Estimated by a model fitted to DFT

| Crystal | Space group | Case | Method | Remark | Result |
|---|---|---|---|---|---|
| baddeleyite (zirconia) | - | Sc–Ba complex (Sc_Zr–Ba_Zr) | ML-HSE06 | - | pair binding energy (neutral pair from neutral constituents, > 0 is attractive) 1.03 eV |
| titanium nitride | Fm-3m | migration of the Cu_N–V_N pair, rock-salt | ML-predicted r2SCAN | - | migration barrier 3.28 eV |
| wurtzite zinc oxide | P6_3mc | Nb–Nb complex (Nb_Zn–Nb_Zn) | surrogate HSE06 | - | pair binding energy (Fermi energy at the valence band edge, > 0 is attractive) -3.64 eV |
| h-boron nitride | P6_3/mmc | Mg–La complex (Mg_B–La_B) | estimated HSE06 | - | pair binding energy ((La_B–Mg_B)^{••} formed from La_B^{•} + Mg_B^{•}, > 0 is attractive) 1.62 eV |
| cuprous oxide | Pn-3m | migration of the Mn interstitial, cuprite, q=0 | surrogate HSE06 | - | migration barrier 0.55 eV |
| α-alumina | R-3c | Zr–Y complex (Zr_Al–Y_Al) | ML-predicted HSE06 | - | pair binding energy (neutral pair from neutral constituents, > 0 is attractive) 0.36 eV |
| sinoite (disilicon dinitride oxide) | - | B–As complex (B_Si–As_N) | ML-estimated HSE06 | - | pair binding energy (neutral pair from neutral constituents, > 0 is attractive) 2.39 eV |
| diamond cubic silicon | Fd-3m | Co–F complex (Co_i–F_Si) | ML-predicted HSE06 | - | pair binding energy (Fermi energy at mid-gap, > 0 is attractive) 1.23 eV |
| wurtzite aluminum nitride | - | Be–vacancy complex (Be_i–V_Al) | estimated HSE06 | shallow levels aren't counted | acceptor ionization energy (1-/0) 2.35 eV |
| cubic diamond (carbon) | - | Li–As complex (Li_i–As_C) | surrogate HSE06 | - | pair binding energy (neutral pair from neutral constituents, > 0 is attractive) 3.31 eV |
| InGaZnO4 | P2/m | Be on Ga's site next to Ca on Zn's site, an ordered alloy | ML-estimated HSE06 | - | pair binding energy (Fermi energy at the valence band edge, > 0 is attractive) 0.47 eV |
| SiC | F-43m | vanadium migration by the interstitial mechanism, 3C, charge +1 | surrogate r2SCAN | - | migration barrier 2.39 eV |
| monoclinic gallium oxide | - | Fe–C complex (Fe_Ga–C_O) | ML-estimated HSE06 | - | pair binding energy (Fermi energy at mid-gap, > 0 is attractive) 0.4 eV |
| rhombohedral lanthanum aluminate | R-3c | complex of vanadium at an interstitial site and a P substitutional on O | ML-predicted HSE06 | shallow levels aren't counted | (1+/2+) level relative to the valence band maximum 2.62 eV |
| zinc-blende GaAs | F-43m | Ga on As's site next to interstitial Ni | ML-predicted HSE06 | - | pair binding energy (Fermi energy at mid-gap, > 0 is attractive) 0.82 eV |
| HfZrO4 | Pc | As on Zr's site next to Ti on Hf's site, an ordered alloy | estimated HSE06 | - | pair binding energy ((As_Zr–Ti_Hf)′′′′′ formed from As_Zr′′′ + Ti_Hf′′, > 0 is attractive) -0.44 eV |
| cubic zinc sulfide | - | F–As complex (F_i–As_S) | ML-HSE06 | shallow levels aren't counted | acceptor ionization energy (1-/0) 1.42 eV |
| baddeleyite-type hafnium oxide | - | Fe–S complex (Fe_i–S_O) | ML-predicted HSE06 | shallow levels aren't counted | (1+/2+) level relative to the valence band maximum 2.61 eV |
| zinc-blende aluminum arsenide | F-43m | F–C complex (F_i–C_i) | ML-predicted HSE06 | shallow levels aren't counted | (1-/1+) level relative to the valence band maximum 0.95 eV |
| wurtzite gallium nitride | P6_3mc | Be–Y complex (Be_i–Y_Ga) | ML-estimated HSE06 | - | pair binding energy (neutral pair from neutral constituents, > 0 is attractive) 0.37 eV |
| germanium-I | - | Li–F complex (Li_i–F_i) | ML-HSE06 | - | pair binding energy (Fermi energy at the valence band edge, > 0 is attractive) 0.31 eV |
| hafnium silicate | I4_1/amd | migration of the Co interstitial, zircon-type, q=+2 | estimated r2SCAN | - | migration barrier 0.57 eV |
| anatase titanium dioxide | I4_1/amd | Mo–Ca complex (Mo_Ti–Ca_Ti) | ML-estimated HSE06 | - | pair binding energy ((Ca_Ti–Mo_Ti)^{×} formed from Ca_Ti′′ + Mo_Ti^{••}, > 0 is attractive) 0.49 eV |
| antiferrodistortive strontium titanate | - | Na–Hf complex (Na_i–Hf_Sr) | estimated HSE06 | - | pair binding energy ((Hf_Sr–Na_i)^{•} formed from Hf_Sr^{×} + Na_i^{•}, > 0 is attractive) 0.11 eV |
| hexagonal La2O3 | P-3m1 | Sn on La's site next to Y on La's site | ML-predicted HSE06 | - | pair binding energy (Fermi energy at the conduction band edge, > 0 is attractive) -0.04 eV |
| tungsten diselenide | P6_3/mmc | migration of the Zr interstitial, bulk 2H, q=+1 | ML-estimated r2SCAN | - | migration barrier 1.73 eV |
| 2H-MoS2 | P63/mmc | Ga on Mo's site next to a vacancy of S | surrogate HSE06 | - | pair binding energy ((Ga_Mo–V_S)^{×} formed from Ga_Mo^{×} + V_S^{×}, > 0 is attractive) 1.18 eV |
| cadmium telluride | F-43m | migration of the I_Te–V_Te pair, zinc-blende, q=+2 | ML-estimated r2SCAN | - | migration barrier 1.44 eV |
| β-Si3N4 | P63/m | Na on Si's site next to Ti on Si's site | estimated HSE06 | shallow levels aren't counted | (2-/1-) level's depth below the conduction band minimum 3.56 eV |
| ZnTe | F-43m | Sb on Zn's site next to a vacancy of Zn | estimated HSE06 | - | pair binding energy ((Sb_Zn–V_Zn)^{×} formed from Sb_Zn^{•} + V_Zn′, > 0 is attractive) 0.5 eV |
| alpha-quartz GeO2 | P3121 | Sc on Ge's site next to interstitial O | surrogate HSE06 | - | pair binding energy ((Sc_Ge–O_i)^{×} formed from Sc_Ge^{×} + O_i^{×}, > 0 is attractive) 1.77 eV |
| calcium fluoride | Fm-3m | Zn–Na complex (Zn_Ca–Na_Ca) | ML-predicted HSE06 | shallow levels aren't counted | acceptor ionization energy (1-/0) 1.64 eV |